Machine-learning estimates for real and hypothetical materials.

compound  space group  case  theory  remark  result
Zn3Sb2As4  P43212  (105) surface  ML-r2SCAN+rVV10  -  γ_surf 0.66 J m⁻²
In0.8125Al0.1875As0.1875P0.8125/AlGaAs (68.75% Al) heterojunction, (001) orientation, at the in-plane lattice constant of MgS0.45Se0.55  -  -  ML-HSE06 + SOC  this method failed a lab check  E_c(Al0.6875Ga0.3125As) - E_c(In0.8125Al0.1875As0.1875P0.8125) 0.31 eV
Ti4NbAl  P2_1/m, No. 11  -  ML-r2SCAN  -  rigidity modulus 51 GPa
Mo(110) on Li2SiO3(100) (lithium metasilicate structure)  -  -  ML-r2SCAN+rVV10  this method failed a lab check  work of separation 0.68 J m⁻²
Sr2Gd2Ru3WO16  P1, No. 1  -  ML-r2SCAN  -  effective mass of electrons 6.2 m₀
amorphous Ti47Mg24Ge18Sn11 oxide  -  -  ML-r2SCAN+rVV10  a learned potential made the glass  per-atom formation energy -2.78 eV per atom
Re (0001)–1L h-BN interface  -  -  ML-r2SCAN+rVV10  -  unrelaxed W_sep 0.89 J m⁻²
LaMgNiAs3Rh5  P-62m, No. 189  (11-21) face  ML-RPBE  -  E_ads(Cl) from RPBE -1.45 eV